Within ML-r2SCAN+rVV10 with HSE06 band edges, AuZn(100)/WO3(001) (remark: this method failed a lab check) is found to have a hole Schottky barrier of 2.30 eV.

NbSe2(0001)/GeSi(11-20) (R3m) was studied in ML-r2SCAN+rVV10 with HSE06 band edges (remark: this method failed a lab check), where its hole Schottky barrier equals 0.46 eV.

Pm-3m TiIr3(110) on Pnma BiCuS2(001) was studied in ML-r2SCAN+rVV10 with HSE06 band edges (remark: this method failed a lab check), where its hole Schottky barrier equals 1.02 eV.

PtIn2(111)/SmSF(001) was studied in ML-r2SCAN+rVV10 with HSE06 band edges (remark: this method failed a lab check; 4f levels left out), where its hole Schottky barrier equals 2.26 eV.

Within ML-r2SCAN+rVV10 with HSE06 band edges, Au(100)/B6P(01-12) (remark: this method failed a lab check) is found to have a hole Schottky barrier of 1.62 eV.

Within ML-r2SCAN+rVV10 with HSE06 band edges, SrHg(111)/cubic ZnS(100), lattice match 2 (remark: this method failed a lab check) is found to have a hole Schottky barrier of 2.25 eV.

Within ML-r2SCAN+rVV10 with HSE06 band edges, Pb(100)/trigonal La2O3(0001) (remark: this method failed a lab check) is found to have a hole Schottky barrier of 3.12 eV.

Within ML-r2SCAN+rVV10 with HSE06 band edges, TiN(100)/ZnSe(110) (remark: this method failed a lab check) is found to have a hole Schottky barrier of 1.90 eV.

Within ML-r2SCAN+rVV10 with HSE06 band edges, Sn(110)/Ba3GeO(010) (remark: this method failed a lab check) is found to have a hole Schottky barrier of -0.05 eV.

Within ML-r2SCAN+rVV10 with HSE06 band edges, In(110)/CaMgC2O6(10-14) (remark: this method failed a lab check) is found to have a hole Schottky barrier of 4.38 eV.

Within ML-r2SCAN+rVV10 with HSE06 band edges, Ti2GaN(0001)/RbF(100) (remark: this method failed a lab check) is found to have a hole Schottky barrier of 6.61 eV.

Within ML-r2SCAN+rVV10 with HSE06 band edges, PrPt2(100)/SnO2(110) (remark: this method failed a lab check; 4f levels left out) is found to have a hole Schottky barrier of 3.23 eV.